Task: estimate the ML-r²SCAN with HSE06's shift result for amorphous ZrO$_{x}$N$_{y}$ (N/(N+O) = 0.34) (remark: a learned potential made the glass; this method failed a lab check).
Answer: predicted E$_{g}$ (Tauc) 3.3 eV